These calculated values have been blurred a little, so none is exact

Task: estimate the approximate HSE06 result for a nearest-neighbor pair of a fluorine atom at an interstitial site and germanium at a silicon site in α-quartz SiO2 (remark: Ge_Si–F_i can rearrange into a lower defect; F_i can rearrange into a lower defect).
Answer: binding energy, neutral complex from neutral partners 0.17 eV